Values estimated by a neural network for materials that may not exist.

| formula | symmetry | theory | remark | result |
|---|---|---|---|---|
| AuGa/a-ZrO2 | - | ML-DFT-r2SCAN | a learned potential made the glass; this method failed a lab check | effective work function (EWF) 4.08 eV |
| Mg4HfTi3Si4O20 | No. 2 | ML-PBE0 | - | static dielectric constant ε_0 23.9 |
| Hf3Fe/a-Al2O3 | - | ML-DFT-r2SCAN | a learned potential made the glass; this method failed a lab check | effective work function (EWF) 3.65 eV |
| Na3LiCa3 (0001) | No. 187 | ML-DFT-r2SCAN | - | surface energy per unit area 0.31 J/m² |
| Hf2ReIr | No. 123 | ML-DFT-r2SCAN | - | unscreened plasma frequency 3.87 eV |
| Hf3Cu2 (201) | No. 127 | ML-DFT-PBEsol | - | surface energy per unit area 2.01 J/m² |
| Fm-3m NaF(100) on R-3m CaGa2As2(11-20) | - | ML-r2SCAN+rVV10 with HSE06 band edges | - | VBO (NaF − CaGa2As2) -6.80 eV |
| Rb3PaGe2Te3O3 | P1 | ML-r2SCAN+rVV10 | - | predicted energy gap 1.38 eV |